cubic Np(BH4)3 [Fm-3c] | ML-r2SCAN | hole density-of-states effective mass: 22.8 m_0